Machine-learning estimates, not calculations

* P6₃/mmc Re(0001)/P4₂/mnm TaO₂(100): ML-predicted r2SCAN+rVV10 work of interfacial separation 2.7 J/m²
* P6₃/mcm Hf₅Ge₃(101̄1)/C2/m NbTe₂(201̄): ML-predicted r2SCAN+rVV10 work of interfacial separation 1.8 J/m²
* R-3c Ni3C(01-12) on P42/mnm ZnF2(100): ML-predicted r2SCAN+rVV10 (remark: this method failed a lab check: work of separation) work of interfacial separation 1.1 J/m²
* Pm3̄m YB₆(110)/P6₃/mcm Hf₅Ge₃(101̄0): ML-predicted r2SCAN+rVV10 work of interfacial separation 4.7 J/m²
* I4/mcm CoSn₂(100)/P6/mmm AlB₂(0001): ML-predicted r2SCAN+rVV10 work of interfacial separation 1.4 J/m²
* Nb(110) on Ti-ended Ti2SC(0001) (211 MAX structure): ML-predicted r2SCAN+rVV10 (remark: this method has passed no lab check, and failed one on pairs that react) work of separation (WoS) 4.2 J/m²
* P4₂/mnm RuO₂(110)/Pa3̄ MgSe₂(110): ML-predicted r2SCAN+rVV10 (remark: this method failed a lab check: work of separation) work of interfacial separation 1.9 J/m²
* I4₁md TaAs(103)/I4̄2d CuInS₂(110): ML-predicted r2SCAN+rVV10 (remark: this method failed a lab check: work of separation) work of interfacial separation 0.7 J/m²
* P6₃/mmc Mg(101̄1)/I4/mmm K₂MgH₄(001): ML-predicted r2SCAN+rVV10 (remark: this method failed a lab check: work of separation) work of interfacial separation 0.3 J/m²
* P6₃/mmc Tc(0001)/Fm3̄m Na₂S(111): ML-predicted r2SCAN+rVV10 (remark: this method failed a lab check: work of separation) work of interfacial separation 0.6 J/m²
* P6̄m2 TaN(101̄0)/F4̄3m TmNiSb(100): ML-predicted r2SCAN+rVV10 (remark: this method failed a lab check: work of separation) work of interfacial separation 1.9 J/m²
* Fm3̄m Ir(111)/Im3̄m W(100): ML-predicted r2SCAN+rVV10 work of interfacial separation 6.2 J/m²
* SrO(001) with an Au(001) overlayer: ML-predicted r2SCAN+rVV10 (remark: this method failed a lab check: a work of adhesion's change between two substrates) work of separation (WoS) 0.9 J/m²
* P4/mbm Mo₃B₂(100)/Fm3̄m NbN(100): ML-predicted r2SCAN+rVV10 work of interfacial separation 4.6 J/m²
* β-silicon nitride-type Si₃N₄(0001) with an Ir(001) overlayer: ML-predicted r2SCAN+rVV10 (remark: this method failed its lab check) work of separation (WoS) 2.8 J/m²
* I4/mmm TaNi₂(001)/P6̄m2 NbN(101̄0): ML-predicted r2SCAN+rVV10 work of interfacial separation 3.1 J/m²